Surrogate-model predictions

## HfO2 (Pca21), C(O) diffusing via V(O) in the +2 charge state, polar orthorhombic
ML-estimated r2SCAN results
kinetic barrier to long-range diffusion: 1.35 eV

## Y2O3 (Ia-3), S hopping via vacancies, bixbyite, on O's site, paired with a vacancy of O, charge +2
ML-estimated r2SCAN results
migration barrier: 1.9 eV

## CdTe (F-43m), vacancy-mediated B diffusion, zinc-blende, on Cd's site, paired with a vacancy of Cd, charge -1
ML-r2SCAN results
migration barrier: 2.06 eV

## SiC (P63mc), +2 state of N atom at an interstitial site, 4H
ML-r2SCAN results
migration energy: 2.25 eV

## zinc-blende ZnS, +1 state of interstitial Li
ML-estimated r2SCAN results
diffusion barrier: 0.57 eV

## Ag, Zn_Ag bound to a nearest-neighbour Ag vacancy, fcc
estimated r2SCAN results
hopping barrier for long-range diffusion: 0.59 eV

## La2O3, Y interstitial carrying total charge +3, hexagonal
ML-estimated r2SCAN results
long-range migration barrier: 1.58 eV

## HfSiO4, mobile interstitial Ni [+1], zircon-type
ML-estimated r2SCAN results
hopping barrier for long-range diffusion: 0.48 eV

## Sc2O3 (Ia-3), interstitial Mo diffusion, bixbyite, charge +6
ML-predicted HSE06 results
diffusion barrier: 2.38 eV

## SiO2 (P3221), Te interstitial in charge state 0, α-quartz
ML-estimated r2SCAN results
migration barrier: 0.6 eV

## cuprite Cu2O, +3 state of the P interstitial
ML-estimated r2SCAN results
migration barrier: 1.04 eV

## ZrSiO4 (I41/amd), +2 state of interstitially diffusing Zn, zircon-type
estimated r2SCAN results
hopping barrier for long-range diffusion: 0.07 eV

## GaSb (F-43m), Br_i, q = -1, zinc-blende
estimated HSE06 results
diffusion barrier: 1.03 eV

## TiO2 (I41/amd), diffusing Ni interstitials with charge +4, anatase
ML-r2SCAN results
rate-limiting migration barrier: 1.13 eV

## rhombohedral LaAlO3, interstitially diffusing N, q = -3
ML-predicted HSE06 results
migration barrier: 1.61 eV

## tetragonal ZrO2, Se_O–V_O complex in the 0 charge state
ML-r2SCAN results
migration enthalpy: 2.86 eV